A fitted model's guesses.

ML-r²SCAN run on IrNb8 (I4/mmm), (112) facet finished: surface energy = 2.6 J/m2
ML-r²SCAN run on Ba2YNbO6 (BYNO) (Fm-3m), (210) facet finished: surface energy = 1.3 J/m2
ML-r²SCAN run on W6O (P-1), (03-1) facet finished: surface energy = 2.7 J/m2
ML-r²SCAN run on NaSCN·2H2O (C2/c), (110) facet finished: surface energy = 0.2 J/m2